Estimated by a model fitted to DFT

- baddeleyite-type HfO2, C_Hf–F_O center: ML-predicted HSE06 binding energy (positive if they attract) (between neutral defects) 2.18 eV